A fitted model's guesses (not first-principles results)

Ba$_{3}$NaV$_{3}$As$_{13}$Pd$_{12}$ (P321) / ML-r²SCAN / interband ε2 (1.25 eV): 21
Ba$_{4}$Zn (I4/mmm) / ML-r²SCAN / interband ε2 (0.5 eV): 41